Values estimated by a neural network for known or invented materials (not simulated directly).

Within ML-r2SCAN meta-GGA, Be7Al6Si4N16 (space group #14) is found to have an optical dielectric constant calculated with r2SCAN of 4.18.